Predictions of a model fitted to DFT for known or invented materials (not simulated directly):

rhombohedral K4Te6PdPtO24 (space group R3m) / ML-DFT-HSE06 / estimated E_g 2.59 eV
amorphous Sr37La32B25Zr6 oxide / ML-r2SCAN+rVV10 (remark: a learned potential made the glass) / formation energy -3.30 eV per atom